| compound | space group | method | estimated band gap [eV] |
|---|---|---|---|
| tetragonal Rh3Pd2SnBe2Sc4 | I-42m, No. 121 | ML-r2SCAN | 0.0 |